Machine-learning estimates, not calculations

Compound; Functional; Work of separation [J/m²]
Im-3m Ta(110) on Pm-3m TiTc(111); surrogate r²SCAN+rVV10; 4.84